Surrogate-model predictions

* tetragonal Hf5Te4 (110)/rhombohedral RbHoO2 (0001): surrogate r²SCAN+rVV10 (remark: this method failed a lab check: work of separation) work of separation 0.2 J/m²
* B2 PrCd (110)/orthorhombic YGe3 (010): surrogate r²SCAN+rVV10 work of separation 2.3 J/m²
* I4/mmm In(001) on R-3m Ca2PI(0001): surrogate r²SCAN+rVV10 (remark: this method failed a lab check: work of separation) work of separation 0.2 J/m²
* cubic GaAs (111)B/rhombohedral NaLuS2 (0001): surrogate r²SCAN+rVV10 work of separation 0.9 J/m²
* Pm-3m LaZn(110) on Cmc21 Ge2ON2(100): surrogate r²SCAN+rVV10 (remark: this method failed a lab check: work of separation) work of separation 3.5 J/m²
* D8m W5Si3 (101)/orthorhombic SrCaGe (001): surrogate r²SCAN+rVV10 (remark: this method failed a lab check: work of separation) work of separation 2 J/m²
* rhombohedral SrZrN2 (10-14)/tetragonal BaAu2O4 (110): surrogate r²SCAN+rVV10 work of separation 2 J/m²
* monoclinic Ir4Si5 (001)/tetragonal WSi2 (001): surrogate r²SCAN+rVV10 work of separation 3.4 J/m²
* cubic NbC (100)/cubic LaMg2 (111): surrogate r²SCAN+rVV10 work of separation 2.1 J/m²
* hexagonal LiPd (10-10)/face-centered cubic Pt (100): surrogate r²SCAN+rVV10 work of separation 3.9 J/m²
* cubic TiC (100)/hexagonal MoC (10-10): surrogate r²SCAN+rVV10 work of separation 3.4 J/m²
* P6/mmm TiB2(10-11) on Pm-3m YbPd(110): surrogate r²SCAN+rVV10 work of separation 2.6 J/m²
* Chevrel-phase Mo3Te4 (01-12)/cubic NaBr (110): surrogate r²SCAN+rVV10 (remark: this method failed a lab check: work of separation) work of separation 0.3 J/m²
* Im-3m Fe(110) on P63/mmc MnSb(10-10): surrogate r²SCAN+rVV10 work of separation 2.9 J/m²
* cubic antiperovskite Na3OCl (110)/monoclinic LaTaO4 (001): surrogate r²SCAN+rVV10 work of separation 1.4 J/m²
* 4H SiC (11-20)/orthorhombic Sr2Sn (100): surrogate r²SCAN+rVV10 work of separation 1.4 J/m²
* CaCu5-type YCo5 (0001)/delafossite PtCoO2 (0001): surrogate r²SCAN+rVV10 work of separation 6 J/m²
* I-4 ZnAl2Se4(100) on Pna21 MgGeN2(010): surrogate r²SCAN+rVV10 work of separation 0.4 J/m²
* tetragonal Mo3B2 (110)/tetragonal TaMoN (001): surrogate r²SCAN+rVV10 work of separation 3.2 J/m²
* P-6m2 ZrTe(10-11) on Fm-3m Li2Se(111): surrogate r²SCAN+rVV10 (remark: this method failed a lab check: work of separation) work of separation 0.7 J/m²
* orthorhombic IrGe (001)/tetragonal Mo2N (101): surrogate r²SCAN+rVV10 work of separation 4.3 J/m²
* orthorhombic Bi2SiO5 (110)/tetragonal SrHCl (001): surrogate r²SCAN+rVV10 work of separation 0.2 J/m²
* monoclinic TiS3 (001)/cubic SrZrO3 (110): surrogate r²SCAN+rVV10 work of separation 0.5 J/m²
* P-3m1 Sb2Te(0001) on Imm2 Cu2SnTe3(101): surrogate r²SCAN+rVV10 work of separation 0.5 J/m²